Estimates, from a fitted model

ML-estimated P-wave velocity [km/s]:
Mn2Fe1.2Co0.8P2 = 6.3
MgCdSi0.79Sn0.2Sb0.01 [Fm-3m] = 4.9
SrC3O7 = 4.8
LuSnPd = 4.1
Ba0.1Sr0.9 = 2.7
Nb0.6V2.4Si = 6.9
HfIr = 4.0
Na0.16GaCu0.84Te2 = 3.4
Cs2AgP = 2.4
Nb0.56Ti0.44FeSb = 5.5
BaSnRh = 3.1
Y3Al5S12 = 6.2
CaCuO = 5.9
Sr2Re2MoO11 = 4.2
Cu0.3Ag0.7InTe2 = 3.3
CaBe2Sb2 = 4.8
Mg0.2Cu0.8 = 4.7
Zr0.8Sc0.2 = 4.8
ZrMoRu = 5.6
Er2Cr8O15 = 7.4
MgAg4Ge2S7 = 4.1
V4CuMoO14 = 5.4
Ti9Fe4Sn3C8 = 6.8
Au0.2Ag0.8InS2 = 3.9